Approximate values from a learned model for possibly hypothetical materials (not first-principles results)

SnW2Mo3O12 in P1, No. 1 by ML-r2SCAN with spin–orbit coupling → SOC-corrected r2SCAN band gap 0.59 eV